Machine-learning estimates, not calculations

[estimated HSE06] baddeleyite-type HfO2, silicon atom occupying an oxygen site next to tungsten at a hafnium site: binding energy (attraction positive) for Si_O(-2) + W_Hf(0) → Si_O–W_Hf(-2) = 1.17 eV